# Surrogate-model predictions for materials that may not exist

amorphous silicon-arsenic-selenium (20 at.% Si, 38 at.% As and 42 at.% Se) by ML-r²SCAN+rVV10 (remark: a learned potential made the glass) → energy of formation -0.16 eV atom⁻¹
amorphous Al26B8.8La5.2O60 by ML-r²SCAN+rVV10 (remark: a learned potential made the glass) → energy of formation -3.18 eV atom⁻¹
amorphous Nb12.9Al10.9Hf9.2O67 by ML-r²SCAN+rVV10 (remark: a learned potential made the glass) → energy of formation -3.20 eV atom⁻¹
amorphous Hf17.7B13.6Ba6.4O62.3 by ML-r²SCAN+rVV10 (remark: a learned potential made the glass) → energy of formation -3.32 eV atom⁻¹
amorphous Hf30.6Zr6.6Al1.5O30.7N30.7 by ML-r²SCAN+rVV10 (remark: a learned potential made the glass) → energy of formation -2.67 eV atom⁻¹
amorphous Zr28.6Si9.5O33.4N28.5 by ML-r²SCAN+rVV10 (remark: a learned potential made the glass) → energy of formation -2.53 eV atom⁻¹
amorphous Ca17.6W16.1B2.9O49.4N13.9 by ML-r²SCAN+rVV10 (remark: a learned potential made the glass) → energy of formation -2.42 eV atom⁻¹
amorphous Sn61Ga23Ge16 oxide by ML-r²SCAN+rVV10 (remark: a learned potential made the glass) → energy of formation -1.77 eV atom⁻¹
amorphous germanium-phosphorus-tellurium-sulfur (27 at.% Ge, 13 at.% P, 24 at.% Te and 36 at.% S) by ML-r²SCAN+rVV10 (remark: a learned potential made the glass) → energy of formation -0.10 eV atom⁻¹
amorphous Si25.5Ba15O46.4N13.1 by ML-r²SCAN+rVV10 (remark: a learned potential made the glass) → energy of formation -2.71 eV atom⁻¹
amorphous arsenic-antimony-boron-selenium (16 at.% As, 20 at.% Sb, 36 at.% B and 28 at.% Se) by ML-r²SCAN+rVV10 (remark: a learned potential made the glass) → energy of formation -0.07 eV atom⁻¹
amorphous titanium-germanium-silicon (12 at.% Ti, 32 at.% Ge and 56 at.% Si) by ML-r²SCAN+rVV10 (remark: a learned potential made the glass) → energy of formation 0.13 eV atom⁻¹
amorphous Si19.9Ti11.5Al2.4O66.3 by ML-r²SCAN+rVV10 (remark: a learned potential made the glass) → energy of formation -3.06 eV atom⁻¹
amorphous Zn20Ge7.7Hf6.2W4.6O61.5 by ML-r²SCAN+rVV10 (remark: a learned potential made the glass) → energy of formation -2.13 eV atom⁻¹
amorphous indium-tellurium-selenium (10 at.% In, 32 at.% Te and 58 at.% Se) by ML-r²SCAN+rVV10 (remark: a learned potential made the glass) → energy of formation -0.06 eV atom⁻¹
amorphous Si63Y37 oxynitride with 56% N by ML-r²SCAN+rVV10 (remark: a learned potential made the glass) → energy of formation -2.22 eV atom⁻¹
amorphous In17Sn13.8P4.6O64.6 by ML-r²SCAN+rVV10 (remark: a learned potential made the glass) → energy of formation -1.89 eV atom⁻¹
amorphous In37Sn35Mg18Zn10 oxide by ML-r²SCAN+rVV10 (remark: a learned potential made the glass) → energy of formation -1.92 eV atom⁻¹
amorphous aluminum-germanium-tellurium-selenium (8 at.% Al, 29 at.% Ge, 43 at.% Te and 20 at.% Se) by ML-r²SCAN+rVV10 (remark: a learned potential made the glass) → energy of formation -0.13 eV atom⁻¹
amorphous Hf36.2Sc2.7O30.6N30.6 by ML-r²SCAN+rVV10 (remark: a learned potential made the glass) → energy of formation -2.70 eV atom⁻¹
amorphous gallium-tantalum-selenium (36 at.% Ga, 18 at.% Ta and 46 at.% Se) by ML-r²SCAN+rVV10 (remark: a learned potential made the glass) → energy of formation -0.58 eV atom⁻¹
amorphous tin-tellurium-sulfur (23 at.% Sn, 45 at.% Te and 32 at.% S) by ML-r²SCAN+rVV10 (remark: a learned potential made the glass) → energy of formation -0.11 eV atom⁻¹
amorphous Ta10.1Nb7.6Al6.9Sn6.9O68.5 by ML-r²SCAN+rVV10 (remark: a learned potential made the glass) → energy of formation -2.75 eV atom⁻¹
amorphous Sn17.7Zn12.3Mg11.1O58.8 by ML-r²SCAN+rVV10 (remark: a learned potential made the glass) → energy of formation -1.98 eV atom⁻¹
amorphous germanium-silicon-sulfur (34 at.% Ge, 29 at.% Si and 37 at.% S) by ML-r²SCAN+rVV10 (remark: a learned potential made the glass) → energy of formation -0.17 eV atom⁻¹
amorphous Hf20.4Si9.2Ca5.6O64.8 by ML-r²SCAN+rVV10 (remark: a learned potential made the glass) → energy of formation -3.49 eV atom⁻¹
amorphous iron-zirconium-phosphorus (92 at.% Fe, 4 at.% Zr and 4 at.% P) by ML-DFT-r2SCAN (remark: a learned potential made the glass) → energy of formation 0.06 eV atom⁻¹
amorphous germanium-antimony-selenium (34 at.% Ge, 37 at.% Sb and 29 at.% Se) by ML-r²SCAN+rVV10 (remark: a learned potential made the glass) → energy of formation 0.01 eV atom⁻¹
amorphous Al19.7W7.9Ba5.7Hf2.5O64.1 by ML-r²SCAN+rVV10 (remark: a learned potential made the glass) → energy of formation -3.01 eV atom⁻¹
amorphous Fe8CoP by ML-DFT-r2SCAN (remark: a learned potential made the glass) → energy of formation -0.01 eV atom⁻¹
amorphous Si18Hf9.3Y7.3O65.5 by ML-r²SCAN+rVV10 (remark: a learned potential made the glass) → energy of formation -3.35 eV atom⁻¹
amorphous B28.4La8.3Si2.8O60.6 by ML-r²SCAN+rVV10 (remark: a learned potential made the glass) → energy of formation -2.88 eV atom⁻¹